Q: What does ML-DFT-HSE06 give for the (100) surface of Ca2PdO4 in P42/ncm (from the bulk band edges)?
A: The conduction band minimum below the vacuum level is 3.97 eV.